A fitted model's guesses for known or invented materials

| Crystal | Functional | Remark | Conduction band discontinuity ΔEc (positive if higher in the second layer) [eV] |
|---|---|---|---|
| β-Al1.5Ga0.5O3/β-Al0.5In0.25Ga1.25O3 on β-Al0.5In0.25Ga1.25O3(010) | an ML model of a dielectric-dependent hybrid + spin-orbit coupling | this method failed a lab check | -1.21 |